Machine-learning estimates, not calculations

P-3m1 MgCl2(0001) on Imma MgB7(001) was studied in ML-predicted r²SCAN+rVV10, where its work of separation W$_{sep}$ equals 0.29 J m⁻².

Within ML-predicted r²SCAN+rVV10, P63/mmc La(0001) on I41md TaP(001) is found to have a work of separation W$_{sep}$ of 3.44 J m⁻².

Within ML-predicted r²SCAN+rVV10, SiC (110) (F$\bar{4}$3m) deposited on cubic CsAu (110) is found to have a work of separation W$_{sep}$ of 1.2 J m⁻².

Within ML-predicted r²SCAN+rVV10, sillenite Bi$_{12}$SiO$_{20}$ (100) deposited on orthorhombic antiperovskite Sr$_3$SiO (010) is found to have a work of separation W$_{sep}$ of 1.63 J m⁻².

fcc Ni (100) deposited on cubic ScF$_3$ (100) was studied in ML-predicted r²SCAN+rVV10 (remark: this method failed a lab check: work of separation), where its work of separation W$_{sep}$ equals 0.67 J m⁻².

Within ML-predicted r²SCAN+rVV10, P63/mmc Ti2AlC(0001) on I4/mcm Cr5B3(112) is found to have a work of separation W$_{sep}$ of 5.09 J m⁻².

Within ML-predicted r²SCAN+rVV10, rutile IrO$_2$ (110) deposited on chalcopyrite CuInTe$_2$ (001) (remark: this method failed a lab check: work of separation) is found to have a work of separation W$_{sep}$ of 1.72 J m⁻².

P6/mmm AlB2(0001) on Pmc21 ScAlN2(100) [wurtzite (11-20)] was studied in ML-predicted r²SCAN+rVV10 (remark: this method failed a lab check: work of separation), where its work of separation W$_{sep}$ equals 1.96 J m⁻².

rhombohedral RbDyO$_2$ (0001) deposited on tetragonal SrMoO$_4$ (101) was studied in ML-predicted r²SCAN+rVV10, where its work of separation W$_{sep}$ equals 0.53 J m⁻².

Within ML-predicted r²SCAN+rVV10, orthorhombic Bi$_2$SiO$_5$ (100) deposited on pyrochlore Ca$_2$Ta$_2$O$_7$ (100) is found to have a work of separation W$_{sep}$ of 2.17 J m⁻².

Within ML-predicted r²SCAN+rVV10, rhombohedral Ba$_3$As$_2$O$_8$ (0001) deposited on hexagonal perovskite Ba$_5$Nb$_4$O$_{15}$ (0001) is found to have a work of separation W$_{sep}$ of 1.51 J m⁻².

cubic TbHg (110) deposited on hexagonal MnSb (10$\bar{1}$0) was studied in ML-predicted r²SCAN+rVV10, where its work of separation W$_{sep}$ equals 2.01 J m⁻².